# Surrogate-model predictions (not first-principles results)

Task: estimate the ML-DFT-r2SCAN result for a Ga<sub>2</sub>Rh<sub>2</sub>Hf(103) slab (space group I4/mmm).
Answer: work function 4.48 eV